Calculated results with some random noise added

## ferroelectric orthorhombic HfO$_{2}$, (F$_{\mathrm{O}}$ + Sc$_{\mathrm{Hf}}$) complex
approximate HSE results
(0/-2) defect level above the top of the valence band: 5.29 eV